* orthorhombic Sn2VO6 (Pbcn), Sn vacancy diffusion, ion charge: 2, path: the easiest: ML-HSE06 on a learned potential's paths activation barrier for hopping 2.0 eV